Properties predicted by machine learning for possibly hypothetical materials (not first-principles results):

ML-r²SCAN run on Ag3Co2Ru (space group P212121, #19), (012) slab finished: surface formation energy = 1.26 J m⁻²
ML-r2SCAN with HSE06 band edges run on Ga4BaO7 (space group Pmn21, #31), Mg_Ga (remark: further charges may be stable) finished: acceptor ionization energy (0/−1) = 1.27 eV
ML-r²SCAN run on Ta2Ca3O8 (space group Cmce, #64) finished: static dielectric constant κ = 8.2
an ML model of a dielectric-dependent hybrid with spin–orbit coupling run on PbHfxSn1−xO3 (x = 0.75)/PbZrxSn1−xO3 (x = 0.25), pseudomorphic on LaInO3(001) (remark: this method failed a lab check) finished: conduction band offset ΔEc (positive if lower in the first layer) = -0.11 eV